Machine-learning estimates, not calculations

{"formula": "wurtzite AlN", "case": "nearest-neighbour pair of the Zn_Al substitutional defect and N at an interstitial site", "xc": "estimated HSE06", "binding energy (positive if they attract) (Zn_Al(0) + N_i(+2) → Zn_Al–N_i(+2)) [eV]": 1.82}
{"formula": "crystalline InGaZnO4, with Ga and Zn ordered in rows", "case": "Zn_Ga substitutional defect directly beside Sr substituting for Zn", "xc": "ML-HSE06", "remark": "shallow levels aren't counted", "0/-1 level relative to the VBM [eV]": 0.74}
{"formula": "4H-SiC", "case": "interstitial H atom adjacent to Cl occupying one Si site", "xc": "estimated HSE06", "binding energy (positive if they attract) (between neutral defects) [eV]": 2.78}
{"formula": "rock-salt MgO", "case": "tin in place of one magnesium atom paired with an extra, interstitial fluorine atom", "xc": "estimated HSE06", "binding energy (positive if they attract) (Fermi level at mid-gap) [eV]": 1.02}
{"formula": "monoclinic HfO2", "case": "interstitial N adjacent to the V_O defect", "xc": "surrogate HSE06", "binding energy associated with v_O(+2) + N_i(+2) → v_O–N_i(+4) [eV]": -0.22}
{"formula": "BAs", "sg": "F-43m", "case": "migration of interstitial La, zinc-blende, charge +1", "xc": "estimated r2SCAN", "migration energy [eV]": 2.15}
{"formula": "TiO2", "case": "interstitially diffusing Mo carrying total charge +2, rutile", "xc": "ML-predicted HSE06", "migration energy [eV]": 1.74}
{"formula": "sphalerite (ZnS)", "case": "Zr_Zn-Fe_i complex", "xc": "ML-estimated HSE06", "energy gain upon Zr_Zn(0) + Fe_i(0) → Zr_Zn–Fe_i(0) [eV]": 0.52}
{"formula": "wurtzite ZnO", "case": "Cd at a site normally held by Zn with the Ag_Zn substitutional defect as its nearest neighbour", "xc": "estimated HSE06", "remark": "shallow levels aren't counted", "+1/0 thermodynamic level (from VBM) [eV]": 0.33}
{"formula": "diamond cubic Si", "sg": "Fd-3m", "case": "Ag on Si's site next to interstitial C", "xc": "estimated HSE06", "remark": "shallow levels aren't counted", "transition level above valence band (+1/0) [eV]": 0.27}
{"formula": "molybdenite (MoS2)", "sg": "P63/mmc", "case": "Al on Mo's site next to N on S's site", "xc": "ML-HSE06", "remark": "shallow levels aren't counted", "transition level above valence band (-1/-2) [eV]": 0.63}
{"formula": "β-Ga2O3", "case": "interstitial Cl next to interstitial Mn", "xc": "ML-estimated HSE06", "remark": "shallow levels aren't counted", "+2/+1 charge-state transition energy above the VBM [eV]": 2.52}
{"formula": "α-Al2O3", "case": "Ti occupying one Al site and P occupying one Al site side by side", "xc": "ML-estimated HSE06", "binding energy (positive if they attract) (P_Al(+2) + Ti_Al(+1) → P_Al–Ti_Al(+3)) [eV]": -0.6}
{"formula": "rhombohedral LaAlO3", "sg": "R-3c", "case": "copper substituting for lanthanum next to substitutional iron on the lanthanum sublattice", "xc": "surrogate HSE06", "energy gain upon Cu_La(0) + Fe_La(+1) → Cu_La–Fe_La(+1) [eV]": 0.61}
{"formula": "In0.5Ga0.5As, with In and Ga in alternate (001) planes (the real alloy is mostly random)", "case": "nearest-neighbor pair of an extra, interstitial Mn atom and Al replacing an In atom", "xc": "surrogate HSE06", "remark": "shallow levels aren't counted", "thermodynamic charge transition level (+2/+1) from the valence band [eV]": 0.25}
{"formula": "zinc-blende GaAs", "sg": "F-43m", "case": "O on the As site paired with Ta in place of one Ga atom", "xc": "ML-predicted HSE06", "binding energy (positive if they attract) (Fermi level at mid-gap) [eV]": 0.86}
{"formula": "C", "case": "Hf atom at an interstitial site [+4], diamond-cubic", "xc": "estimated HSE06", "rate-limiting migration barrier [eV]": 2.72}
{"formula": "wurtzite GaN", "case": "complex of the Fe-on-Ga substitution and interstitial Na at nearest-neighbour separation", "xc": "surrogate HSE06", "charge-conserving binding energy for Fe_Ga(-1) + Na_i(+1) → Fe_Ga–Na_i(0) [eV]": 0.79}
{"formula": "rutile SnO2", "case": "phosphorus on the oxygen site beside lutetium on the tin site", "xc": "estimated HSE06", "remark": "shallow levels aren't counted", "transition level for 0/-1 relative to the VBM [eV]": 2.5}
{"formula": "ZrO2", "case": "interstitial Pt carrying total charge +2, tetragonal", "xc": "estimated r2SCAN", "kinetic barrier to long-range diffusion [eV]": 2.32}
{"formula": "bulk hexagonal BN", "case": "Se at a site normally held by N directly beside a single Cr interstitial", "xc": "ML-estimated HSE06", "remark": "shallow levels aren't counted", "location of ε(+1/0) above the valence band edge [eV]": 3.95}
{"formula": "Hf0.5Zr0.5O2 in hafnia's polar orthorhombic form, with Hf and Zr in alternate (001) planes", "case": "nearest-neighbour configuration of the V_Hf defect and Mn at a site normally held by Zr", "xc": "surrogate HSE06", "binding energy (positive if they attract) (Mn_Zr(-3) + v_Hf(-4) → Mn_Zr–v_Hf(-7)) [eV]": -1.42}
{"formula": "alpha-quartz SiO2", "sg": "P3221", "case": "Sb_Si-V_O complex", "xc": "ML-HSE06", "remark": "shallow levels aren't counted", "ε(+1/0) − E_V [eV]": 4.77}
{"formula": "fluorite CaF2", "case": "Nb_Ca-Ni_i complex", "xc": "estimated HSE06", "remark": "shallow levels aren't counted", "charge transition level (-1/-2) below the conduction band minimum [eV]": 0.47}